## ZrTlH (space group P4/nmm), (201) slab
ML-r2SCAN results
r2SCAN-calculated fluorine adsorption energy ΔE_F: -2.09 eV

## GaCu4Sn (space group F-43m), (111) surface
ML-RPBE results
RPBE-calculated chlorine adsorption energy ΔE_Cl*: -0.72 eV

## Ti4CTe5 (space group C2/m), (130) surface
ML-RPBE results
RPBE-calculated hydrogen adsorption energy ΔE_H*: 0.09 eV

## NiAl7 (space group Fm-3m), (111) slab
ML-RPBE results
RPBE adsorption energy of OH: -0.83 eV